Estimates, from a fitted model

# ML-estimated band gap [eV]; ML-estimated Debye temperature Θ_D [K]
HoK3Te2O9 (P63/mmc), 3.69 378
BZn0.1Pb5.9BrO7, 2.86 182
Sr0.98Ba0.02AlSiH, 0.62 404
O2P (Pna21), 6.83 346
Ag1.95Cu0.05SrSiS4, 2.15 235
InSb2Te4Br, 0.79 161
SrGa2Se4, 2.93 223
RbY0.95Bi0.05Te2O6, 3.47 250
Y0.97Sc0.03N, 1.76 594
Sm2Co(SeO)2, 1.47 271
La2Co0.92Zn0.08IrO6, 0.32 322
CsPb2Cl0.48Br4.52, 3.66 113
Sr0.9955La0.0001Pr0.0029ZrO3 (Pnma), 5.59 539
Cd3AgAsS6, 2.08 210
Al0.45Cd0.55Sb0.3Te0.7, 1.80 193
Ga3SiAg3O8, 2.96 329